Estimates, from a fitted model

I3N displays an ML-estimated bulk modulus K of 9.1 GPa.